Estimated by a model fitted to DFT

We ran ML-estimated r²SCAN+rVV10 on monoclinic Y₂SiO₅(10-1) on top of orthorhombic KO(010) and found that its work of separation is 1.01 J/m². When cubic LaSn₃(110) on top of cubic ZnSe(110) is calculated with ML-estimated r²SCAN+rVV10 (remark: this method failed a lab check: work of separation), the work of separation is 0.77 J/m². When orthorhombic YSi(111) on top of cubic Mo(110) is calculated with ML-estimated r²SCAN+rVV10, the work of separation is 3.37 J/m². When cubic ZnSe(110) on top of cubic Cu₃TaS₄(110) is calculated with ML-estimated r²SCAN+rVV10, the work of separation is 0.73 J/m². When P-6m2 NbN(10-10) on Ccce AuSn4(010) is calculated with ML-estimated r²SCAN+rVV10, the work of separation is 0.97 J/m². We ran ML-estimated r²SCAN+rVV10 on orthorhombic BiVO₄(010) on top of trigonal La₂O₃(01-11) and found that its work of separation is 1.08 J/m². When TiSi₂(010) [Cmcm] on top of rhombohedral Mo₃Te₄(10-11) is calculated with ML-estimated r²SCAN+rVV10, the work of separation is 1.7 J/m². We ran ML-estimated r²SCAN+rVV10 on R-3m LiCoO2(0001) on Pm-3m CsPbF3(100) and found that its work of separation is 0.97 J/m². We ran ML-estimated r²SCAN+rVV10 on the interface between Os(0001) and LaAlO₃(10−10) (remark: this method failed a lab check: a work of adhesion's change between two substrates) and found that its work of separation is 1.22 J/m². We ran ML-estimated r²SCAN+rVV10 on Im-3m Na(110) on R3m InSe(0001) (remark: this method failed a lab check: work of separation) and found that its work of separation is 0.6 J/m². We ran ML-estimated r²SCAN+rVV10 on tetragonal TiAl(001) on top of cubic YNi₂(100) and found that its work of separation is 3.72 J/m². We ran ML-estimated r²SCAN+rVV10 on the interface between Ce(001) and C49-type TiSi₂(001) (remark: this method has passed no lab check, and failed one on pairs that react) and found that its work of separation is 2.68 J/m². We ran ML-estimated r²SCAN+rVV10 on P63/mmc PdTe(10-10) on F-43m AlAs(100) (remark: this method failed a lab check: work of separation) and found that its work of separation is 1.52 J/m². When hexagonal NbN(10-12) on top of cubic TiCoSb(100) is calculated with ML-estimated r²SCAN+rVV10 (remark: this method failed a lab check: work of separation), the work of separation is 3.72 J/m². When tetragonal Hf₂Ge(101) on top of cubic NbC(100) is calculated with ML-estimated r²SCAN+rVV10, the work of separation is 2.78 J/m². We ran ML-estimated r²SCAN+rVV10 on Fm-3m Ni(111) on P63/mcm Ti5Si3(0001) and found that its work of separation is 4.41 J/m².